Calculated results with some random noise added

approximate HSE06 gives Be on Ga's site next to Ca on Ga's site in wurtzite GaN a binding energy (attraction positive) for Be_Ga(-1) + Ca_Ga(-1) → Be_Ga–Ca_Ga(-2) of -0.2 eV.
approximate r2SCAN gives diffusing As interstitials in the -1 charge state in monoclinic HfO2 a migration barrier (within the (1 0 0) plane) of 1.73 eV.
approximate r2SCAN gives interstitially diffusing Mg [+2] in bixbyite Y2O3 an energy barrier for diffusion (excluding formation) (in all three dimensions) of 0.86 eV.
approximate HSE06 gives vacancy-assisted Sn on Si sites (with V_Si) in charge state 0 in Si (diamond-cubic) (remark: In r2SCAN, at the lowest form, the triplet lies only +0.04 eV from the closed shell before it relaxes, and it has a path only in the smaller cell) a hopping barrier for long-range diffusion (in all three dimensions) of 1.55 eV.